| crystal | symmetry | theory | estimated bandgap [eV] |
|---|---|---|---|
| InBaK₃Br₆O₂₀ | Pc | ML-HSE06 | 5.22 |
| SnZr₂O₅ | P4/mmm | ML-HSE06 | 1.76 |
| CrHfAs₂ | P3̄m1 | ML-HSE06 | 0.00 |
| CdInGaGeN4 | Pc | ML-HSE06 | 1.97 |
| InMn₃K₂F₁₅ | C2/c | ML-HSE06 | 2.69 |
| BiK₃Cl₆ | P4₂/m | ML-HSE06 | 4.82 |
| WMgO₄ | Pnna | ML-HSE06 | 4.68 |
| SnCdCs₂O₄ | I4̄ | ML-HSE06 | 3.32 |
| ZnAu₂SbCu₄ | P4̄ | ML-HSE06 | 0.00 |
| SnSe₁₅O₃₂ | Cm | ML-DD-r2SCANH with spin-orbit coupling | 5.25 |
| PbSi₂₃ | P3m1 | ML-HSE06 | 0.78 |
| Mg3ZnTe4 | Pmn21 | ML-G0W0 with spin-orbit coupling | 3.48 |
| PuCeLi₂S₄ | P1 | ML-G0W0 with spin-orbit coupling | 1.70 |
| MgSrF₄ | I4₁/a | ML-HSE06 | 9.01 |
| Sn₃Y₆TeSe₁₂ | Pnma | ML-HSE06 | 1.25 |
| MnOHBr | Cc | ML-HSE06 | 4.22 |